Approximate values from a learned model (not calculations).

Formula	Symmetry	Method	33 component of the elastic stiffness tensor in Voigt notation [GPa]
Na3Ni2Ge4 (sodium nickel germanide)	C2/m, no. 12	ML-r2SCAN	98
RaBi2Ga2O7 (radium bismuth gallium oxide)	P-1, no. 2	ML-r2SCAN	66